amorphous La$_{34}$Te$_{66}$ by ML-r²SCAN+rVV10 (remark: a learned potential made the glass) => formation energy -1.2 eV/atom
amorphous Mo$_{46}$Si$_{31}$N$_{23}$ (2.801 g/cc) by ML-r²SCAN+rVV10 (remark: a learned potential made the glass) => formation energy -0.1 eV/atom
amorphous B$_{48}$N$_{31}$H$_{21}$ (2.910 g/cc) by ML-r²SCAN+rVV10 (remark: a learned potential made the glass) => formation energy -0.4 eV/atom
amorphous 71Bi$_2$O$_3$-8.4Nb$_2$O$_5$-7.5Ta$_2$O$_5$-13.1TiO$_2$ (mol%) by ML-r²SCAN+rVV10 (remark: a learned potential made the glass) => formation energy -1.8 eV/atom
amorphous Ge$_{24}$S$_{17}$Se$_{39}$Te$_{20}$ by ML-r²SCAN+rVV10 (remark: a learned potential made the glass) => formation energy -0.1 eV/atom
amorphous Ge$_{19}$As$_{18}$Se$_{27}$Te$_{36}$ by ML-r²SCAN+rVV10 (remark: a learned potential made the glass) => formation energy 0.0 eV/atom
amorphous 75.7ZrO$_2$-13Ta$_2$O$_5$-11.3TiO$_2$ (mol%) by ML-r²SCAN+rVV10 (remark: a learned potential made the glass) => formation energy -3.5 eV/atom
amorphous Si72Na18Zn10 oxide by ML-r²SCAN+rVV10 (remark: a learned potential made the glass) => formation energy -2.8 eV/atom